A fitted model's guesses:

Q: What does ML-r²SCAN+rVV10 with HSE06 band edges give for ML TiS3 on a Fe(110) electrode (remark: this method failed a lab check)?
A: The n-SBH is 0.06 eV.

Task: estimate the ML-r²SCAN+rVV10 with HSE06 band edges result for monolayer GaS on Cu(111) (remark: this method failed a lab check).
Answer: n-SBH 0.55 eV

Q: What does ML-r²SCAN+rVV10 with HSE06 band edges give for ML ZrNCl on a Zn(0001) electrode (remark: this method failed a lab check)?
A: The n-SBH is 0.20 eV.

Task: estimate the ML-r²SCAN+rVV10 with HSE06 band edges result for ML phosphorene on a Ti2CCl2 electrode (remark: this method failed a lab check).
Answer: n-SBH 0.81 eV

Q: What does ML-r²SCAN+rVV10 with HSE06 band edges give for ML BiOI on a V(110) electrode (remark: this method failed a lab check)?
A: The n-SBH is -0.63 eV.

Q: What does ML-r²SCAN+rVV10 with HSE06 band edges give for ML WSSe (S side down) on a Rh(111) electrode (remark: this method failed a lab check)?
A: The n-SBH is 0.80 eV.

Q: What does ML-r²SCAN+rVV10 with HSE06 band edges give for ML MoSe2 on a W(110) electrode (remark: this method failed a lab check)?
A: The n-SBH is 0.80 eV.

Task: estimate the ML-r²SCAN+rVV10 with HSE06 band edges result for ML Sb2Te3 on a ZrSiTe electrode (remark: this method failed a lab check).
Answer: n-SBH 0.39 eV

Q: What does ML-r²SCAN+rVV10 with HSE06 band edges give for ML α-In2Se3 (octahedral In down) on a VS2 electrode (remark: this method failed a lab check)?
A: The n-SBH is 0.24 eV.

Q: What does ML-r²SCAN+rVV10 with HSE06 band edges give for ML InSe on a Pb(110) electrode (remark: this method failed a lab check)?
A: The n-SBH is 0.13 eV.

Task: estimate the ML-r²SCAN+rVV10 with HSE06 band edges result for ML SnSe2 on a TiSe2 electrode (remark: this method failed a lab check).
Answer: n-SBH 0.40 eV

Q: What does ML-r²SCAN+rVV10 with HSE06 band edges give for monolayer ZrS2 on PdTe2 (remark: this method failed a lab check)?
A: The n-SBH is 0.30 eV.

Q: What does ML-r²SCAN+rVV10 with HSE06 band edges give for ML WS2 on a TiS2 electrode (remark: this method failed a lab check)?
A: The n-SBH is 1.90 eV.

Task: estimate the ML-r²SCAN+rVV10 with HSE06 band edges result for ML GeS on an Au(110) electrode (remark: this method failed a lab check).
Answer: n-SBH 1.02 eV

Q: What does ML-r²SCAN+rVV10 with HSE06 band edges give for ML SnO on a Cu(110) electrode (remark: this method failed a lab check)?
A: The n-SBH is 1.64 eV.

Task: estimate the ML-r²SCAN+rVV10 with HSE06 band edges result for ML WSSe (S side down) on a Zn(0001) electrode (remark: this method failed a lab check).
Answer: n-SBH 0.37 eV

Q: What does ML-r²SCAN+rVV10 with HSE06 band edges give for ML PtS2 on a Cu(110) electrode (remark: this method failed a lab check)?
A: The n-SBH is 0.99 eV.

Q: What does ML-r²SCAN+rVV10 with HSE06 band edges give for ML PdSe2 on an Ir(111) electrode (remark: this method failed a lab check)?
A: The n-SBH is 1.06 eV.

Task: estimate the ML-r²SCAN+rVV10 with HSE06 band edges result for ML WSi2N4 on a NbC(100) electrode (remark: this method failed a lab check).
Answer: n-SBH 0.48 eV

Q: What does ML-r²SCAN+rVV10 with HSE06 band edges give for ML GaSe on a Ru(11-20) electrode (remark: this method failed a lab check)?
A: The n-SBH is 1.04 eV.

Task: estimate the ML-r²SCAN+rVV10 with HSE06 band edges result for ML BiOCl on a Zn(0001) electrode (remark: this method failed a lab check).
Answer: n-SBH -0.23 eV

Q: What does ML-r²SCAN+rVV10 with HSE06 band edges give for ML PdS2 on a ZrSiSe electrode (remark: this method failed a lab check)?
A: The n-SBH is 0.92 eV.

Q: What does ML-r²SCAN+rVV10 with HSE06 band edges give for ML ZrS2 on a Sb(0001) electrode (remark: this method failed a lab check)?
A: The n-SBH is 0.25 eV.

Task: estimate the ML-r²SCAN+rVV10 with HSE06 band edges result for ML TiS3 on a NiSi2(111) electrode (remark: this method failed a lab check).
Answer: n-SBH 0.21 eV